Approximate values from a learned model for possibly hypothetical materials.

When Ga3InP4 (P-43m, no. 215) is calculated with ML-r2SCAN+rVV10 and r2SCAN, the polaronic hole mass is 0.50 m_0.
We ran ML-r2SCAN+rVV10 and r2SCAN on beryllium selenide (F-43m, no. 216) and found that its polaronic hole mass is 0.67 m_0.
When LaPS4 (P21/c) is calculated with ML-r2SCAN+rVV10 and r2SCAN, the polaronic hole mass is 2.46 m_0.
We ran ML-r2SCAN+rVV10 and r2SCAN on aluminium monosulfide (R3m, no. 160) and found that its polaronic hole mass is 1.02 m_0.
We ran ML-DFT-r2SCAN on ZnSnO3 (Pm-3m) and found that its polaronic hole mass is 4.2 m_0.
When Ba2Mg3CaTe6 (C2/m) is calculated with ML-r2SCAN+rVV10 and r2SCAN, the polaronic hole mass is 0.64 m_0.
When GaSbTe (Cm, no. 8) is calculated with ML-r2SCAN+rVV10 and r2SCAN, the polaronic hole mass is 0.48 m_0.
When HfTlSbS4 (R-3m, no. 166) is calculated with ML-r2SCAN+rVV10 and r2SCAN, the polaronic hole mass is 0.81 m_0.
When YSnBS4 (P21, no. 4) is calculated with ML-r2SCAN+rVV10 and r2SCAN, the polaronic hole mass is 1.86 m_0.
When Sr2HfSc2Si2O11 (C2, no. 5) is calculated with ML-DFT-r2SCAN, the polaronic hole mass is 11.4 m_0.
When Tl3TaS4 (I-43m, no. 217) is calculated with ML-r2SCAN+rVV10 and r2SCAN, the polaronic hole mass is 1.97 m_0.
When CsMoO2 (P-1, no. 2) is calculated with ML-DFT-r2SCAN, the polaronic hole mass is 4.9 m_0.
When LaBiV2O8 (I-4m2) is calculated with ML-DFT-r2SCAN, the polaronic hole mass is 5.6 m_0.
We ran ML-r2SCAN+rVV10 and r2SCAN on CuGeSe3 (C2/m, no. 12) and found that its polaronic hole mass is 0.95 m_0.
When YAgSe2 (C2/m, no. 12) is calculated with ML-DFT-r2SCAN, the polaronic hole mass is 0.69 m_0.
We ran ML-r2SCAN+rVV10 and r2SCAN on Sr2ScAlS5 (Cmc21, no. 36) and found that its polaronic hole mass is 2.11 m_0.